formula & functional & remark & result \\
\hline
P42/mnm MgTa2O6(100) on P4/nmm SrHCl(001) & ML-r2SCAN+rVV10 with HSE06 band edges & - & valence band offset E$_v$(MgTa$_2$O$_6$) − E$_v$(SrHCl) -1.79 eV \\
P41212 TeO2(101) on P3221 SiO2(01-11) & ML-r2SCAN+rVV10 with HSE06 band edges & - & valence band offset E$_v$(TeO$_2$) − E$_v$(SiO$_2$) 1.53 eV \\
cubic MgSe(100) on monoclinic TiS$_3$(001) & ML-r2SCAN+rVV10 with HSE06 band edges & - & valence band offset E$_v$(MgSe) − E$_v$(TiS$_3$) 0.43 eV \\
rhombohedral NaLuS$_2$(10$\bar{1}$4) on tetragonal TbPO$_4$(110) & ML-r2SCAN+rVV10 with HSE06 band edges & 4f levels left out & valence band offset E$_v$(NaLuS$_2$) − E$_v$(TbPO$_4$) 3.10 eV \\
orthorhombic AlInN$_2$(100) [wurtzite (11-20)] on tetragonal Cs$_2$HgO$_2$(001) & ML-r2SCAN+rVV10 with HSE06 band edges & - & valence band offset E$_v$(AlInN$_2$) − E$_v$(Cs$_2$HgO$_2$) 1.18 eV \\
cubic CsBr(110) on cubic KF(100) & ML-r2SCAN+rVV10 with HSE06 band edges & - & valence band offset E$_v$(CsBr) − E$_v$(KF) 2.16 eV \\
orthorhombic Ag$_2$GeS$_3$(100) on tetragonal RbAgO(110) & ML-r2SCAN+rVV10 with HSE06 band edges & - & valence band offset E$_v$(Ag$_2$GeS$_3$) − E$_v$(RbAgO) -0.52 eV \\
Pnma ThS2(011) on I4/mmm Ba2SnO4(001) & ML-r2SCAN+rVV10 with HSE06 band edges & - & valence band offset E$_v$(ThS$_2$) − E$_v$(Ba$_2$SnO$_4$) 0.48 eV \\
rhombohedral Bi$_2$Se$_3$(0001) on orthorhombic Ta$_3$N$_5$(001) & ML-r2SCAN+rVV10 with HSE06 band edges & - & valence band offset E$_v$(Bi$_2$Se$_3$) − E$_v$(Ta$_3$N$_5$) -0.74 eV \\
cubic IrAs$_3$(110) on orthorhombic CaNb$_2$O$_6$(100), fit 4 & ML-r2SCAN+rVV10 with HSE06 band edges & - & valence band offset E$_v$(IrAs$_3$) − E$_v$(CaNb$_2$O$_6$) 3.99 eV \\
monoclinic SrNb$_2$O$_6$(010) on orthorhombic ZrO$_2$(100) & ML-r2SCAN+rVV10 with HSE06 band edges & - & valence band offset E$_v$(SrNb$_2$O$_6$) − E$_v$(ZrO$_2$) -0.10 eV \\
orthorhombic RuP$_2$(010) on orthorhombic InVO$_4$(001) & ML-r2SCAN+rVV10 with HSE06 band edges & - & valence band offset E$_v$(RuP$_2$) − E$_v$(InVO$_4$) 2.36 eV \\
cubic ZnGa$_2$O$_4$(100) on orthorhombic CaNb$_2$O$_4$(100) & ML-r2SCAN+rVV10 with HSE06 band edges & - & valence band offset E$_v$(ZnGa$_2$O$_4$) − E$_v$(CaNb$_2$O$_4$) -3.76 eV \\
P63mc BeO(10-10) on F-43m AlP(110) & ML-r2SCAN+rVV10 with HSE06 band edges & - & valence band offset E$_v$(BeO) − E$_v$(AlP) -3.32 eV \\
R-3 ZnSnF6(01-12) on Pcca BiGaO3(010), fit 4 & ML-r2SCAN+rVV10 with HSE06 band edges & - & valence band offset E$_v$(ZnSnF$_6$) − E$_v$(BiGaO$_3$) -5.54 eV \\
cubic NaBr(100) on tetragonal CaGeN$_2$(001) & ML-r2SCAN+rVV10 with HSE06 band edges & - & valence band offset E$_v$(NaBr) − E$_v$(CaGeN$_2$) -1.89 eV \\